Properties predicted by machine learning (not simulated directly)

ML-r²SCAN+rVV10 with HSE06 band edges run on monolayer BiOI on NiSi2(110) (remark: this method failed a lab check) finished: Schottky barrier Φ_n = -0.22 eV
ML-r²SCAN+rVV10 with HSE06 band edges run on monolayer GaSe on VTe2 (remark: this method failed a lab check) finished: Schottky barrier Φ_n = 1.42 eV
ML-r²SCAN+rVV10 with HSE06 band edges run on 1L GeS in contact with ZrN(100) (remark: this method failed a lab check) finished: Schottky barrier Φ_n = 0.38 eV
ML-r²SCAN+rVV10 with HSE06 band edges run on 1L BiOI in contact with Cu₃Au(111) (remark: this method failed a lab check) finished: Schottky barrier Φ_n = -0.45 eV